Estimates, from a fitted model

ML-estimated band gap [eV]:
Al₀.₇₅Ga₂.₂₅Fe intermetallic, 0.32
HfTe₀.₁₇O₁.₈₃, 3.20
Gd₂TiMg₀.₀₁Zn₀.₉₉O₆, 3.74
Ag2In1.85Al0.15SiSe6, 1.79
Sm2TeO6, 4.03
Al₀.₂₆Ga₀.₇₄As (aluminum gallium arsenide), 1.75
La1.4Ti0.6O2.28N0.66, 2.21
Li0.8Na0.2InTe2, 1.63
LuNbS₄ (lutetium niobium sulfide), 1.79
Rb₅Ag₂Sb₃Se₉, 1.56
Rb₃Na(MoSe₄)₂, 1.74
PbPt(IO₃)₄, 2.24
LaTlO₄ (lanthanum thallium oxide) (P4/nbm), 2.55
La2Si2Te3O16, 4.32
CuIn0.72Ga0.28Se2 (I-42d), 1.12
Zn₂.₇Mg₀.₃P₂ (zinc magnesium phosphide), 1.39
Cu₃LiSn₁.₈Pb₀.₂O₆, 2.20
Al₀.₄₃Ga₀.₅₇Sb (aluminum gallium antimonide), 1.13
Cu₀.₀₁Bi₂S₂.₈₈O₀.₁₂ (Pnma), 1.18
K2Ge3PbSe6, 1.61
CdO₀.₆S₀.₄, 1.85
Y₀.₂Gd₂.₈NbO₇ (yttrium gadolinium niobium oxide), 3.98
rubidium hexabromoplatinate(IV), 1.81
CuInS₁.₄Se₀.₆, 1.31